Surrogate-model predictions for possibly hypothetical materials.

When Ag3 As6 Br1 Cl4 H16 P2 (P2₁/c, no. 14) is calculated with ML-r2SCAN+rVV10 shifted to the HSE06 gap, the ideal solar cell efficiency η (thickness L = 0.5 μm, direct absorption) is 1.2 %.